Machine-learning estimates, not calculations

| Crystal | Functional | Work of separation [J/m²] |
|---|---|---|
| film of LiPd(0001) on Pt<sub>3</sub>Si(110) | ML-r²SCAN+rVV10 | 3.44 |